{"formula": "CaSc3GaSn2Te4S5", "sg": "P-1, no. 2", "xc": "ML-r2SCAN with spin–orbit coupling", "energy separation of the spin-split conduction bands [meV]": 0.0}
{"formula": "Pr2GeO2", "sg": "I4/mmm", "xc": "ML-DFT (r2SCAN)", "C11 [GPa]": 133}
{"formula": "Ta3Ni8In", "sg": "P3m1, no. 156", "xc": "ML-DFT (r2SCAN)", "ε″ (interband, 5 eV)": 9.5}
{"formula": "CoP4 (cobalt tetraphosphide)", "sg": "C2/c, no. 15", "xc": "ML-DFT (r2SCAN)", "magnetization [T]": 0.040}
{"formula": "BaCu2GeSeS3", "sg": "P1, no. 1", "xc": "ML-r2SCAN+rVV10 and r2SCAN", "max. coupling kt² [%]": 1.99}
{"formula": "RaNa2Fe2SnGe2O11", "sg": "P-1, no. 2", "case": "300 K", "xc": "ML-DFT (r2SCAN)", "heat-capacity-weighted anharmonic linewidth-to-frequency ratio in percent": 3.26}
{"formula": "ordered Hf0.5Ti0.5Tl", "sg": "I4/mmm, no. 139", "xc": "ML-DFT (r2SCAN)", "sound velocity vT (shear mode) [km s⁻¹]": 1.94}
{"formula": "Mg4Ta6Ti7Rh3Au", "sg": "C2/m", "xc": "ML-DFT (r2SCAN)", "product of bulk resistivity and mean free path (ρ0λ) along the optimal axis [×10⁻¹⁶ Ω m²]": 15.7}
{"formula": "P6_3/mmc Zr3Al3C5(0001)/P4/mmm MnGa(001) junction, fit 2", "xc": "ML-r2SCAN+rVV10", "contact potential difference [eV]": -1.12}
{"formula": "Ta5Al2C4N4", "sg": "P-3m1, no. 164", "xc": "ML-DFT (r2SCAN)", "bulk modulus [GPa]": 269}
{"formula": "Gd2MnFe17N5", "sg": "R-3m, no. 166", "xc": "ML-DFT (r2SCAN)", "C13 [GPa]": 94}
{"formula": "Fd-3m Ti2C(111)/P-3m1 Zr5Te6(10-10) junction", "xc": "ML-r2SCAN+rVV10", "contact potential difference [eV]": 0.72}
{"formula": "Sc6LaCu5", "sg": "Cmmm, no. 65", "xc": "ML-DFT (r2SCAN)", "spectral extent of optical hyperbolicity [eV]": 0.000}
{"formula": "Be2MoGe2", "sg": "C2/m, no. 12", "xc": "ML-DFT (r2SCAN)", "spectral extent of optical hyperbolicity [eV]": 0.000}
{"formula": "Ba7Fe6Co2F37", "sg": "P6_322, no. 182", "xc": "ML-hybrid DFT (HSE06)", "optical anisotropy Δn": 0.010}
{"formula": "Ba2IrSn7", "sg": "P-4m2, no. 115", "xc": "ML-DFT (r2SCAN)", "dip reflectivity R_dip [%]": 52.6}